Surrogate-model predictions

* film of La(111) on KMgF3(110): ML-estimated r2SCAN+rVV10 (remark: this method failed a lab check: a work of adhesion's change between two substrates) interface separation energy 0.73 J/m^2